1. rhombohedral scandium aluminum vanadium oxide Sc2AlVO6 in #146: ML-r²SCAN+U Weiss temperature θW 3 K